* InSe in R3m, N incorporated on the Se sublattice (N_Se): ML-HSE06 (remark: further charges may be stable) (0/1-) charge transition level above the VBM 0.27 eV
* Sr2SnSe4 in Pbam: ML-r2SCAN+rVV10 effective mass of electrons 0.254 mₑ